Rough figures, taken from calculations and perturbed at random

## diamond cubic Si in Fd-3m, Ge on Si's site next to Zn on Si's site
approximate HSE06 results
transition level above valence band (0/-1): 0.46 eV

## alpha-quartz silica, defect pair of a H interstitial defect and Sn on the Si site (Hᵢ–Sn_Si)
approximate HSE06 results
transition level above valence band (+1/0): 3.99 eV

## β-silicon carbide, defect pair of a C monovacancy and B on the C site (V_C–B_C)
approximate HSE06 results
transition level above valence band (+1/0): 2.6 eV

## A-type lanthanum oxide, defect pair of N on the O site and Ge on the La site (N_O–Ge_La)
approximate HSE06 results
remark: Ge_La–N_O(+8) may not be converged; Ge_La–N_O(+6) may not be converged
transition level above valence band (+8/+6): 0.15 eV

## α-alumina in R3̄c, C on the O site (C_O)
approximate HSE06 results
transition level above valence band (+3/+2): 2.34 eV

## h-BN in P63/mmc, N on B's site next to a vacancy of B
approximate HSE06 results
remark: N_B–v_B(+2) may not be converged
transition level above valence band (+2/+1): 1.69 eV

## rutile TiO2 in P42/mnm, Al on Ti's site next to Mg on Ti's site
approximate HSE06 results
remark: sensitive to the host's soft mode; the host may rearrange around Al_Ti–Mg_Ti(+1)
transition level above valence band (+1/0): -0.19 eV

## ordered Hf₀.₅Zr₀.₅O₂ in Pc, defect pair of Y on the Hf site and Ta on the Hf site (Y_Hf–Ta_Hf), ordered alloy structure
approximate HSE06 results
remark: some electrons of Ta_Hf–Y_Hf(-4) may be the host's own
transition level above valence band (-1/-4): 5.87 eV